Compound & Symmetry & Theory & Remark & Result \\
\hline
Ca2SrTe3 & I4/mmm & ML-DD-RSH-CAM with spin-orbit coupling & - & estimated VBM–CBM gap 2.6 eV \\
Ba3W2O9 & R-3c & ML-r²SCAN & - & clamped-ion permittivity ε∞ computed with the r2SCAN functional 3.9 \\
Cs2PuO5 & P4/mmm & ML-DD-r²SCANH with spin-orbit coupling & - & estimated VBM–CBM gap 3.4 eV \\
Ba6N2Te3 & R-3c & ML-r²SCAN and r²SCAN+rVV10 & - & static εr 19 \\
Cs2AgYbF6 & P1 & ML-r²SCAN+rVV10 & - & ΔHf -3.1 eV/atom \\
CaPt2Au & Cmcm & ML-r²SCAN & without LO-TO splitting & highest Γ-point phonon frequency 217 cm^-1 \\
C9H8N2 (100) surface & P4mm & ML-r²SCAN+rVV10 & - & surface energy per unit area 0.1 J/m2 \\
glassy 87SiO2–7.9Li2O–5.1Al2O3 (mol%) & - & ML-r²SCAN+rVV10 & a learned potential made the glass & formation energy -2.9 eV/atom \\
Rb2Al2Si3O10 & Fdd2 & ML-r²SCAN & - & electron effective mass m* 0.5 mₑ \\
Mg3Al on top of a-ZrO2, with 4.5 interfacial O atoms per nm² & - & ML-r²SCAN & a learned potential made the glass & rigid work of separation 3.4 J/m2 \\
BiB4 (112) surface & Pnma & an ML model of the study of adsorption in HSE06 (starting from r²SCAN's structures) & - & HSE06 ΔE_ads(S) -1.4 eV \\
Sc2Co2F & P-6m2 & ML-r²SCAN & - & ΔHf -1.2 eV/atom \\